Estimates for ideal, clean interfaces

Calculations on a rhombohedral Ni3C(01-12)/D022 NbGa3(101) stack with ML-predicted r2SCAN+rVV10 yield a work of separation of 4.07 J/m².